- Ga(010) on SnO2(110) (rutile structure): ML-r2SCAN+rVV10 (remark: this method failed a lab check) work of separation W_sep 1.62 J/m^2
- BaCa2Se3 [P-3m1], (0001) surface: ML-DFT-r2SCAN surface energy per unit area 0.81 J/m^2
- In0.375Ga0.625As0.5625Sb0.4375/Al0.4375Ga0.5625Sb on InAs(110): ML-HSE06+SOC (remark: this method failed a lab check) Ev(first layer) - Ev(second layer) -0.09 eV
- orthorhombic O7 Ra3 Sn2 [Cmcm, #63], O diffusion via vacancies, ion charge: -2, path: the easiest: ML-HSE06 on a learned potential's paths Em 0.62 eV
- a-Al2O3 covered by crystalline TiNiN2, interfacial oxygen 4.5 nm⁻²: ML-DFT-r2SCAN (remark: a learned potential made the glass; this method failed a lab check) metal gate effective work function 5.29 eV
- PbHfO3/Sr0.5Pb0.5Zr0.25Ti0.75O3 interface (substrate: KTaO3(001)): an ML model of a dielectric-dependent hybrid+SOC (remark: this method failed a lab check) Ec(second layer) - Ec(first layer) -0.23 eV
- Rh2P(111) [Fm-3m]/CaCrO4(110) [I4_1/amd]: ML-r2SCAN+rVV10 with HSE06 band edges (remark: this method failed a lab check) electron injection barrier 0.35 eV
- tetragonal Ca1 In1 La2 N1 [P4/mmm, #123]: ML-DFT-r2SCAN ωp 1.54 eV
- hexagonal C4 Co1 Gd1 Ru1 Ta4 [P-6m2, #187]: ML-DFT-r2SCAN ωp 2.96 eV
- monoclinic Fe1 O28 Rb11 W7 [Cm, #8]: ML-r2SCAN+U bulk elastic modulus 24.7 GPa
- AlSnAsO4 [R3m], N on O's site, in the growth that favours it most: ML-r2SCAN with HSE06 band edges (remark: further charges may be stable) E_form (EF at midgap) 2.35 eV
- a-Ta0.8Lu0.2O2.3 on 4H-SiC: ML-r2SCAN with hybrid band edges (remark: a learned potential made the glass; this method failed a lab check) conduction band offset (CBO, the insulator relative to the semiconductor) 0.35 eV
- Cs4La3YS8 [R-3m]: ML-DFT-HSE06 predicted band gap 3.21 eV
- tetragonal As2 Ge1 Zn1 [I-42d, #122], neutral As vacancy, As-rich: ML-r2SCAN+rVV10 formation energy 2.32 eV
- Pd(111) on Si-ended V3Si(111) (A15 structure): ML-r2SCAN+rVV10 (remark: this method failed a lab check) work of separation W_sep 4.47 J/m^2
- Sr2YCu2MnO7 [Ima2]: ML-r2SCAN+U (remark: without LO-TO splitting) highest phonon wavenumber at q = 0 (without LO–TO splitting) 671 1/cm